Output of a DFT surrogate for possibly hypothetical materials.

With ML-RPBE, we obtain for a (111)-oriented surface of Zn2CuNi12Rh (I4/mmm, #139) an E_ads(S) from RPBE of -1.74 eV.
Calculations on AlZn3Cu4La2 (P-4m2, #115) with ML-DFT-PBEsol yield a bulk modulus B of 89 GPa.
With ML-r2SCAN+rVV10, we obtain for a-Hf17.6Ga11.3Te6.3O64.8 (remark: a learned potential made the glass) a Young modulus of 107 GPa.
Calculations on a film of YLaO3 on Si with ML-r2SCAN with hybrid band edges (remark: a learned potential made the glass; this method failed a lab check) yield a ΔEc (insulator relative to the semiconductor) of 1.73 eV.
Calculations on As_Si in CdAg2SiTe4 (I-42m, #121) with ML-r2SCAN+rVV10 with HSE06 band edges (remark: further charges may be stable) yield a (1+/0) CTL above the VBM of 0.43 eV.
Calculations on PdTi11CaO25 (P-3m1, #164) with ML-DFT-r2SCAN yield a total (electronic + ionic) dielectric constant of 62.5.
With ML-DFT-r2SCAN, we obtain for a pair of W_Y and Y_W antisite defects in W3Y2Si4 (P21/c, #14) (charge: 0) a formation energy of a close antisite pair of 3.04 eV.
Calculations on a neutral Ni vacancy in Nb8Ni (I4/mmm) (Ni-rich) with ML-DFT-r2SCAN yield a ΔEf of 2.26 eV.